Machine-learning estimates for materials that may not exist (not simulated directly):

Crystal & Symmetry & Functional & Colour CIELAB (L*) \\
\hline
Y2Pt4ZnGa3 & #115 & ML-r2SCAN & 78.2 \\
CsCl-type YPd & - & ML-r2SCAN & 76.9 \\
MgAg3Ga & #14 & ML-r2SCAN & 88.6 \\
Ba3YIn7Co2Pd4 & Immm & ML-r2SCAN & 78.9 \\
Y3IrGa3Si2 & #189 & ML-r2SCAN & 76.0 \\
TaFe3B4 & #189 & ML-r2SCAN & 77.1 \\
PdRhTe & Pnma & ML-r2SCAN & 78.2 \\
Hf3ZrGa2C2 & #123 & ML-r2SCAN & 75.8 \\
Pt2PdCu9 & #123 & ML-r2SCAN & 83.0 \\
YRu2 & #227 & ML-r2SCAN & 87.2 \\
ZrBeAl3AsPd3 & #11 & ML-r2SCAN & 76.1 \\
Sc2CrSi & #38 & ML-r2SCAN & 76.4 \\